Crystal, Symmetry, Case, Functional, Remark, Result
Ge4 Hf3 Os4, #71, (1 2 1) face, ML-RPBE, -, DFT-RPBE adsorption energy E_ads of N -1.0 eV
hexagonal lutetium(10-10) contact on orthorhombic indium phosphate (011), -, -, ML-r²SCAN+rVV10 with HSE06 band edges, this method failed a lab check, n-type Schottky barrier 0.6 eV
bismuth telluride monolayer supported on zirconium silicon telluride, -, -, ML-r²SCAN+rVV10, -, work per unit area to rigidly separate the interface 0.3 J/m2
Cr1 O8 Rb2 Se2, #2, -, ML-r2SCAN meta-GGA, -, hole effective mass 25 m0
"a-Si:H (44 at.% H, density 2.115 g/cm³)", -, -, ML-r²SCAN+rVV10, a learned potential made the glass, modulus of elasticity in tension 78 GPa
CaLa2Rh4As3, P-4m2, -, ML-r2SCAN meta-GGA, -, plasma frequency 2.5 eV
low-BaSi2O5, -, substitutional C impurity at the O site (C(O)), ML-HSE06 hybrid DFT, further charges may be stable, trap level Et − Ev (0/1-) 3.6 eV
amorphous Ba2P2O5 in contact with 4H-SiC, -, -, ML-r²SCAN with hybrid band edges, a learned potential made the glass; this method failed a lab check, CBO (Ba2P2O5 minus 4H-SiC) 1.7 eV